Estimates from a network trained on simulations for real and hypothetical materials.

- ZnMn(SeO4)2 [I-4m2]: ML-DFT-r2SCAN mean electron effective mass 0.41 electron masses